Machine-learning estimates, not calculations

ML-estimated HSE06 gives a Hf vacancy beside Cu replacing a Hf atom in monoclinic HfO2 (remark: shallow levels aren't counted) a transition level for -6/-7 relative to the VBM of 3.91 eV.